Machine-learning estimates for possibly hypothetical materials (not simulated directly):

Mn2TiB4(010) in Immm, #71 was studied in ML-DFT-r2SCAN, where its vacuum work function equals 4.2 eV.